Output of a DFT surrogate for real and hypothetical materials:

Q: What does ML-r²SCAN+U and HSE06 give for NaCrP2O7 (P21)?
A: The maximum thickness-shear electromechanical coupling coefficient k² is 1.7 %.